Estimated by a model fitted to DFT

Task: estimate the surrogate r2SCAN+rVV10 result for the Y₃TaO₇ (100)/Na₂PtO₂ (001) interface.
Answer: work of separation W_sep 1.6 J m-2